Estimated by a model fitted to DFT

alpha-Al2O3 (R-3c), Zr on Al's site next to interstitial Cl / estimated HSE (remark: shallow levels aren't counted) / (1-/2-) CTL above the VBM 7.61 eV
cubic C (carbon) (Fd$\bar{3}$m), defect pair of an As substitutional and Na at an interstitial site (As$_{C}$–Na$_{i}$) / ML-predicted HSE (remark: shallow levels aren't counted) / (1+/0) CTL above the VBM 4.05 eV
cubic scandia, defect pair of Mg incorporated on the Sc sublattice and S incorporated on the O sublattice (Mg$_{Sc}$–S$_{O}$) / ML-predicted HSE (remark: shallow levels aren't counted) / (1+/1-) CTL above the VBM 2.32 eV
monoclinic ZrO2 (P21/c), P on O's site next to Sr on Zr's site / ML-predicted HSE (remark: shallow levels aren't counted) / (0/1-) CTL above the VBM 2.96 eV
cuprite (Cu2O), B on Cu's site next to P on Cu's site / ML-predicted HSE (remark: shallow levels aren't counted) / (1+/0) CTL above the VBM 1.37 eV
4H-silicon carbide, defect pair of H incorporated on the Si sublattice and Ti incorporated on the Si sublattice (H$_{Si}$–Ti$_{Si}$) / ML-predicted HSE (remark: shallow levels aren't counted) / (0/1-) CTL above the VBM 0.28 eV
cubic aluminum arsenide, defect pair of Ba incorporated on the Al sublattice and K incorporated on the Al sublattice (Ba$_{Al}$–K$_{Al}$) / ML-HSE (remark: shallow levels aren't counted) / (1+/0) CTL above the VBM 0.64 eV
wurtzite aluminum nitride (P6$_{3}$mc), defect pair of As incorporated on the Al sublattice and As incorporated on the N sublattice (As$_{Al}$–As$_{N}$) / estimated HSE (remark: shallow levels aren't counted) / (1+/0) CTL above the VBM 3.15 eV
rhombohedral LAO, defect pair of As incorporated on the O sublattice and N incorporated on the O sublattice (As$_{O}$–N$_{O}$) / surrogate HSE (remark: shallow levels aren't counted) / (2+/1+) CTL above the VBM 2.17 eV
wurtzite zinc oxide (P6$_{3}$mc), defect pair of Cu incorporated on the Zn sublattice and C at an interstitial site (Cu$_{Zn}$–C$_{i}$) / ML-predicted HSE (remark: shallow levels aren't counted) / (1+/0) CTL above the VBM 1.72 eV
monoclinic HfO2 (P21/c), Zr on Hf's site next to interstitial Ni / ML-HSE (remark: shallow levels aren't counted) / (2+/1+) CTL above the VBM 2.24 eV
monoclinic HfZrO$_{4}$ (HZO) (Pc), defect pair of Cu incorporated on the Zr sublattice and Sr incorporated on the Hf sublattice (Cu$_{Zr}$–Sr$_{Hf}$), ordered alloy / ML-HSE (remark: shallow levels aren't counted) / (0/1-) CTL above the VBM 0.97 eV
zinc-blende ZnS, defect pair of Sr incorporated on the Zn sublattice and Ti incorporated on the Zn sublattice (Sr$_{Zn}$–Ti$_{Zn}$) / estimated HSE (remark: shallow levels aren't counted) / (2+/1+) CTL above the VBM 1.41 eV
bixbyite indium(III) oxide (Ia$\bar{3}$), defect pair of C incorporated on the O sublattice and S incorporated on the O sublattice (C$_{O}$–S$_{O}$) / ML-predicted HSE (remark: shallow levels aren't counted) / (8+/6+) CTL above the VBM 0.38 eV
hexagonal boron nitride, defect pair of P incorporated on the B sublattice and Re incorporated on the B sublattice (P$_{B}$–Re$_{B}$) / ML-estimated HSE (remark: shallow levels aren't counted) / (4+/3+) CTL above the VBM 0.61 eV
cubic MgO (magnesium oxide) (Fm$\bar{3}$m), magnesium–oxygen divacancy (V$_{Mg}$–V$_{O}$) / ML-predicted HSE (remark: shallow levels aren't counted) / (1-/2-) CTL above the VBM 5.05 eV
zinc-blende gallium arsenide, defect pair of a vacancy on the As sublattice and Li at an interstitial site (V$_{As}$–Li$_{i}$) / estimated HSE (remark: shallow levels aren't counted) / (2+/0) CTL above the VBM 0.52 eV
α-quartz silica (P3$_{2}$21), defect pair of As incorporated on the Si sublattice and Li at an interstitial site (As$_{Si}$–Li$_{i}$) / ML-predicted HSE (remark: shallow levels aren't counted) / (2+/1+) CTL above the VBM 2.83 eV
cubic yttria (Ia$\bar{3}$), defect pair of Lu incorporated on the Y sublattice and N at an interstitial site (Lu$_{Y}$–N$_{i}$) / ML-predicted HSE (remark: shallow levels aren't counted) / (1+/0) CTL above the VBM 2.4 eV
cubic CaF$_{2}$ (calcium fluoride) (Fm$\bar{3}$m), defect pair of Na incorporated on the Ca sublattice and Si incorporated on the Ca sublattice (Na$_{Ca}$–Si$_{Ca}$) / ML-predicted HSE (remark: shallow levels aren't counted) / (1+/1-) CTL above the VBM 6.88 eV
cubic boron arsenide (F$\bar{4}$3m), defect pair of Mn incorporated on the B sublattice and a vacancy on the As sublattice (Mn$_{B}$–V$_{As}$) / estimated HSE (remark: shallow levels aren't counted) / (0/1-) CTL above the VBM 1.02 eV
β-silicon nitride, defect pair of Be incorporated on the Si sublattice and O incorporated on the N sublattice (Be$_{Si}$–O$_{N}$) / surrogate HSE (remark: shallow levels aren't counted) / (1-/3-) CTL above the VBM 5.64 eV
2H-tungsten disulfide (P6$_{3}$/mmc), defect pair of a vacancy on the S sublattice and Be at an interstitial site (V$_{S}$–Be$_{i}$) / ML-predicted HSE (remark: shallow levels aren't counted) / (1+/0) CTL above the VBM 0.64 eV
beta-gallium(III) oxide (C2/m), defect pair of a vacancy on the Ga sublattice and Be at an interstitial site (V$_{Ga}$–Be$_{i}$) / estimated HSE (remark: shallow levels aren't counted) / (1+/0) CTL above the VBM 0.85 eV